Approximate values from a learned model for possibly hypothetical materials.

[ML-DFT-r2SCAN] Hf4 Nb1 Sb4 Ti3 (Pnma, no. 62): ρ_calc = 9.9 g cm⁻³
[ML-r2SCAN+rVV10] As2 Ca1 Si1 (P-4m2, no. 115): ρ_calc = 3.80 g cm⁻³
[ML-DFT-r2SCAN] NdMnAsO (P4/nmm): ρ_calc = 6.38 g cm⁻³
[ML-r2SCAN+rVV10] Ba3LaSbSe3 (I-43m): ρ_calc = 5.34 g cm⁻³
[ML-DFT-r2SCAN] C2 Ge6 Hf13 Th3 (I4/mmm, no. 139): ρ_calc = 12.0 g cm⁻³
[ML-rev-vdW-DF2] O1 S1 Te1 (P321, no. 150): ρ_calc = 4.37 g cm⁻³
[ML-DFT-r2SCAN] CoGaSn2Te (P4/mmm): ρ_calc = 7.10 g cm⁻³
[ML-DFT-r2SCAN] Cu2 O7 Sr4 (Cmmm, no. 65): ρ_calc = 5.36 g cm⁻³
[ML-r2SCAN+rVV10] Ir1 La1 Zn4 (Cmcm, no. 63): ρ_calc = 9.1 g cm⁻³
[ML-DFT-r2SCAN] Pt3 Ru6 V2 W1 (I4/mmm, no. 139): ρ_calc = 14.7 g cm⁻³
[ML-HSE06+D3] CaSn3Cl8 (R-3m): ρ_calc = 3.41 g cm⁻³
[ML-DFT-r2SCAN] NiIrCoGa (C2/m): ρ_calc = 12.7 g cm⁻³
[ML-r2SCAN+rVV10] Se6 V5 (P-31m, no. 162): ρ_calc = 5.90 g cm⁻³
[ML-DFT-r2SCAN] Ca1 Cu2 Dy2 Mg3 Mn1 (Cm, no. 8): ρ_calc = 5.24 g cm⁻³
[ML-r2SCAN+rVV10] Cs4 I21 Na2 Pa3 (Cm, no. 8): ρ_calc = 4.60 g cm⁻³
[ML-DFT-r2SCAN] CaAgAlSe3 (Cmcm): ρ_calc = 4.70 g cm⁻³